Crystal; Symmetry; Functional; Remark; Result
Pt3Rh3Sc2; Pmmm; ML-r2SCAN; -; plasma frequency 5.42 eV
Ca0.5Pb0.5Hf0.5Ti0.5O3/AgSbO3 heterojunction on a (001) Sr0.5Pb0.5Hf0.75Ti0.25O3 substrate; -; an ML model of a dielectric-dependent hybrid+SOC; this method failed a lab check; band offset VBM(Ca0.5Pb0.5Hf0.5Ti0.5O3) − VBM(AgSbO3) 0.47 eV
ordered Rb0.75Na0.25CaAlAs2; Pm; ML-HSE06; -; estimated E_g 1.44 eV
Ge0.27Si0.06Sb0.06Se0.12S0.49 glass; -; ML-HSE06; a learned potential made the glass; estimated band gap excluding tail states 2.59 eV